Estimates for ideal, clean interfaces

- hexagonal Pt$_2$Si$_3$(0001)/cubic TiW(111) [bcc (111)] stack: estimated r2SCAN+rVV10 work of separation W$_{sep}$ 4.89 J/m2
- tetragonal Pt$_2$Si(112)/columbite-type MgNb$_2$O$_6$(010) stack: estimated r2SCAN+rVV10 (remark: this method failed a lab check: work of separation) work of separation W$_{sep}$ 0.97 J/m2
- orthorhombic Pb$_3$O$_4$(110)/cubic SrF$_2$(111) stack: estimated r2SCAN+rVV10 work of separation W$_{sep}$ 0.32 J/m2
- orthorhombic FeAl$_6$(001)/cubic Ir(111) stack: estimated r2SCAN+rVV10 work of separation W$_{sep}$ 5.15 J/m2
- Fm-3m Cu(111) on Pnma GeSe(001): estimated r2SCAN+rVV10 (remark: this method failed a lab check: work of separation) work of separation W$_{sep}$ 0.99 J/m2
- P63/mmc NiAs(10-11) on P6/mmm HfB2(11-20): estimated r2SCAN+rVV10 work of separation W$_{sep}$ 3.24 J/m2
- face-centered cubic Pd(110)/rhombohedral RbSmS$_2$(10$\bar{1}$1) stack: estimated r2SCAN+rVV10 (remark: this method failed a lab check: work of separation) work of separation W$_{sep}$ 1.51 J/m2
- orthorhombic Rh$_2$O$_3$(100)/orthorhombic MgGeN$_2$(010) stack: estimated r2SCAN+rVV10 work of separation W$_{sep}$ 3.29 J/m2
- B1 ErAs(100)/cubic BaTe(100) stack: estimated r2SCAN+rVV10 (remark: this method failed a lab check: work of separation) work of separation W$_{sep}$ 0.48 J/m2
- Fm-3m LaS(100) on I4/m Ti4O5(001): estimated r2SCAN+rVV10 work of separation W$_{sep}$ 1.21 J/m2
- antifluorite Rh$_2$P(110)/trirutile-type Bi$_2$MgO$_6$(110) stack: estimated r2SCAN+rVV10 (remark: this method failed a lab check: work of separation) work of separation W$_{sep}$ 2.92 J/m2
- CsCl-type PrMg(110)/monoclinic Ni$_5$Ge$_3$(100) stack: estimated r2SCAN+rVV10 work of separation W$_{sep}$ 3.08 J/m2
- orthorhombic Cr$_3$C$_2$(001)/tetragonal CuAl$_2$(211) stack: estimated r2SCAN+rVV10 work of separation W$_{sep}$ 3.79 J/m2
- monoclinic TaSb$_2$(20$\bar{1}$)/orthorhombic Ag$_2$SiO$_3$(011) stack: estimated r2SCAN+rVV10 (remark: this method failed a lab check: work of separation) work of separation W$_{sep}$ 1.29 J/m2
- rutile-type IrO$_2$(101)/tetragonal Bi$_2$O$_2$Se(112) stack: estimated r2SCAN+rVV10 (remark: this method failed a lab check: work of separation) work of separation W$_{sep}$ 0.84 J/m2
- In(101)/W$_2$C(101) (ζ-Fe2N type): estimated r2SCAN+rVV10 (remark: this method has passed no lab check, and failed one on pairs that react) work of separation W$_{sep}$ 2.55 J/m2